Estimates for ideal, clean interfaces

Formula; Theory; Remark; Result
tetragonal Mo2N(001) deposited on cubic ScSb(100); estimated r2SCAN+rVV10; -; ideal work of separation (W_sep) 2.81 J/m^2
tetragonal ScVO4(101) deposited on trigonal ZrSe2(0001); estimated r2SCAN+rVV10; -; ideal work of separation (W_sep) 0.36 J/m^2
Ir(111) on B-ended ZrB2(0001) (aluminium diboride structure); estimated r2SCAN+rVV10; this method has passed no lab check, and failed one on pairs that react; separation work 5.03 J/m^2
orthorhombic SrN6(001) deposited on trigonal MgI2(0001); estimated r2SCAN+rVV10; -; ideal work of separation (W_sep) 0.14 J/m^2
hexagonal Ta5N6(0001) deposited on trigonal Ba5Nb4O15(0001); estimated r2SCAN+rVV10; this method failed a lab check: work of separation; ideal work of separation (W_sep) 2.36 J/m^2
Pbcn Mo2C(010) on Fm-3m Fe3Al(111); estimated r2SCAN+rVV10; -; ideal work of separation (W_sep) 5.04 J/m^2
I4mm BaSrTi2O6(100) [perovskite (110)] on Ia-3 Pr2O3(110); estimated r2SCAN+rVV10; -; ideal work of separation (W_sep) 1.72 J/m^2
cubic CoSi2(111) deposited on tetragonal MoO2(101); estimated r2SCAN+rVV10; -; ideal work of separation (W_sep) 2.08 J/m^2
cubic LaRh2(100) deposited on tetragonal TiH2(101); estimated r2SCAN+rVV10; -; ideal work of separation (W_sep) 2.61 J/m^2
cubic ScRh3(110) deposited on tetragonal Bi2MgO6(110); estimated r2SCAN+rVV10; this method failed a lab check: work of separation; ideal work of separation (W_sep) 4.92 J/m^2
P6/mmm YGa2(10-11) on Cmcm TaB(001); estimated r2SCAN+rVV10; -; ideal work of separation (W_sep) 2.98 J/m^2
orthorhombic Ir2Si(100) deposited on trigonal MgBr2(0001); estimated r2SCAN+rVV10; this method failed a lab check: work of separation; ideal work of separation (W_sep) 0.39 J/m^2
cubic Ti3InN(100) deposited on orthorhombic BiInO3(110); estimated r2SCAN+rVV10; this method failed a lab check: work of separation; ideal work of separation (W_sep) 2.33 J/m^2
tetragonal Ta5Ge3(110) deposited on tetragonal IrO2(100); estimated r2SCAN+rVV10; -; ideal work of separation (W_sep) 5 J/m^2
orthorhombic BaBr2(001) deposited on tetragonal SnO2(101); estimated r2SCAN+rVV10; -; ideal work of separation (W_sep) 0.76 J/m^2
tetragonal TiAl3(001) deposited on tetragonal BaHI(001); estimated r2SCAN+rVV10; this method failed a lab check: work of separation; ideal work of separation (W_sep) 0.47 J/m^2
tetragonal NbAs(001) deposited on hexagonal ScAl3C3(10-12); estimated r2SCAN+rVV10; this method failed a lab check: work of separation; ideal work of separation (W_sep) 3.9 J/m^2
tetragonal Sn(101) deposited on tetragonal FePt(100); estimated r2SCAN+rVV10; -; ideal work of separation (W_sep) 3.38 J/m^2
P4/mmm TiAl(110) on R-3m CaCN2(01-12); estimated r2SCAN+rVV10; this method failed a lab check: work of separation; ideal work of separation (W_sep) 0.76 J/m^2
rhombohedral SmSI(0001) deposited on cubic C(111); estimated r2SCAN+rVV10; -; ideal work of separation (W_sep) 0.51 J/m^2
P42/mnm Bi2MgO6(110) on Pm-3m Ca3BiN(110); estimated r2SCAN+rVV10; -; ideal work of separation (W_sep) 3.1 J/m^2
cubic Pb(100) deposited on tetragonal Ta4N5(001); estimated r2SCAN+rVV10; -; ideal work of separation (W_sep) 1.13 J/m^2
Sb(0001) deposited on Ti-terminated Ti2AlN(0001); estimated r2SCAN+rVV10; this method has passed no lab check, and failed one on pairs that react; separation work 2.84 J/m^2
hexagonal VB2(10-11) deposited on tetragonal Pa(110); estimated r2SCAN+rVV10; -; ideal work of separation (W_sep) 4.03 J/m^2